Approximate values from a learned model for real and hypothetical materials (not calculations).

When Pb(111) bonded to fluorite-structured CeO2(110) is calculated with ML-r²SCAN+rVV10 with HSE06 band edges, the Schottky barrier to the conduction band is 0.9 eV.

When In2Ir3Se4 (indium iridium selenide) (P21/c, #14) is calculated with ML-HSE06, the estimated band-gap energy is 0.0 eV.

When BaNiRhAs2 (barium nickel rhodium arsenide) (I-4m2, #119) is calculated with ML-r2SCAN, the estimated band-gap energy is 0.0 eV.

We ran ML-r²SCAN+rVV10 on ThHfZr2TeS11 (Pm, #6) and found that its electron effective mass m* is 0.7 m_e.